The following values are all machine-learning estimates of the named functional's results, rather than calculations or measurements. Some random noise has been added.

When the Al3Sc(111)/rock salt-type TaN(001) stack with 2.8e14 Mg atoms per square centimetre between the layers (remark: this method has passed no lab check, and failed one on pairs that react) is treated with ML-estimated r2SCAN+rVV10, the relaxed separation energy per unit area is 1.21 J/m².
For an overlayer of Sn(100) on β-YF3-type YF3(001) with 9.2 Cl atoms per square nanometre at the buried interface (remark: this method failed a lab check: a work of adhesion's change between two substrates), the ML-estimated r2SCAN+rVV10 work of separation (relaxed separated slabs minus the joined interface, per unit area, with the impurity on its preferred side) is about 0.4 J/m2.
Checked the ML-estimated r2SCAN+rVV10 work of separation for the Co(0001)/TiC(110) (rock salt structure) junction incorporating an amount of F equivalent to 0.15 ML (remark: this method has passed no lab check, and failed one on pairs that react) and got about 2.91 J/m2.
For reference, the ML-estimated r2SCAN relaxed work of separation for an overlayer of Zn(0001) on anti-CdI2-type Ta2C(01-12) with 0.13 ML of Cl at the buried interface (remark: not checked against measurements) is 1.5 J/m².
Checked the ML-estimated r2SCAN+rVV10 relaxed film-substrate work of separation for aluminium diboride-type ScB2(10-11) coated with Mo(110), with Cl at a dose of 4.8e14 cm^-2 at the boundary (remark: this method has passed no lab check, and failed one on pairs that react) and got about 0.47 J/m2.
Modelling the interface between NiAl(110) and TaN(110) (rock salt structure) containing O at an areal density of 8.6 nm^-2 (remark: this method has passed no lab check, and failed one on pairs that react) with ML-estimated r2SCAN+rVV10, one finds that the relaxed adhesion energy (work per area to split the interface, minimized over which surface keeps the impurity) is 0.3 J/m².
ML-estimated r2SCAN | the Os(0001)/C-ended WC(0001) (tungsten carbide structure) boundary decorated with 1.3e15 O atoms per square centimetre (remark: not checked against measurements) | relaxed work of separation (impurity left on the energetically preferred surface) | about 0.6 J/m²
In ML-estimated r2SCAN+rVV10, the work of separation (relaxed, with the impurity staying on whichever surface gives the lower energy) associated with the TiN(001)-on-SiO2(001) (α-cristobalite structure) interface carrying S at an areal density of 6.3 nm^-2 (remark: this method failed a lab check: a work of adhesion's change between two substrates) is 1.4 J/m2.
The value we adopt for the ML-estimated r2SCAN+rVV10 interfacial work of separation (both surfaces relaxed, impurity retained by the one that binds it more strongly) of the interface between Ag(001) and rutile-type MgF2(100) containing Al at a coverage of 1/2 ML (remark: this method failed a lab check: a work of adhesion's change between two substrates) is 0.4 J/m².
Going by ML-estimated r2SCAN+rVV10, the relaxed separation energy per unit area for Pd(001) bonded to SrMoO3(110) (cubic perovskite structure) with an amount of O equivalent to 3/4 ML in between (remark: this method has passed no lab check, and failed one on pairs that react) should be 2.1 J/m².
If ML-estimated r2SCAN+rVV10 is used for Au(111) on C40-type VSi2(0001) with 9.4 S atoms per square nanometre between them (remark: this method has passed no lab check, and failed one on pairs that react), the resulting work of separation is 0.73 J/m2.
The short answer is that the ML-estimated r2SCAN work of separation after relaxation for the Ru(0001)/X1 oxyorthosilicate-type La2SiO5(-101) interface with 12.4 atoms of S per square nanometre (remark: not checked against measurements) is about 0.1 J/m².
Turning to Au(111)/Pt-ended delafossite-type PtCoO2(0001) with N at a coverage of 0.57 ML between film and substrate (remark: this method has passed no lab check, and failed one on pairs that react), the ML-estimated r2SCAN+rVV10 impurity-modified work of separation amounts to 0.6 J/m2.
With the ML-estimated r2SCAN+rVV10 functional, the relaxed work of separation (cost per unit area of detaching the film, with the impurity on the more favourable face) for an interface holding F impurities at 6.0e14 cm⁻² between TiAl(101) and Al-ended V2AlC(0001) (211 MAX structure) (remark: this method has passed no lab check, and failed one on pairs that react) works out to 1.1 J/m2.
We report the ML-estimated r2SCAN+rVV10 relaxed work of separation (cost per unit area of detaching the film, with the impurity on the more favourable face) for the Nb(110)-on-LiF(110) (rock salt structure) interface carrying 0.56 ML of H (remark: this method failed a lab check: a work of adhesion's change between two substrates) as about 0.8 J/m².
Note that the ML-estimated r2SCAN interfacial work of separation (both surfaces relaxed, impurity retained by the one that binds it more strongly) for TiN(001) deposited over 12.1 atoms/nm² of C on Hf-ended orthorhombic perovskite-type SrHfO3(101) (remark: not checked against measurements) is 0.6 J/m2.
